compound & space group & functional & remark & result \\
\hline
Mg$_{2}$In$_{4}$Te$_{7}$S & #19 & ML-DFT (r2SCAN) & - & Tr(κ$_{L}$)/3 of the isotopically pure material at room temperature (BTE, r2SCAN functional) 1.95 W/(m·K) \\
VN (100)–single-layer MoS$_{2}$ interface & - & ML-r²SCAN+rVV10 with HSE06 band edges & this method failed a lab check & Schottky barrier height for electrons 0.22 eV \\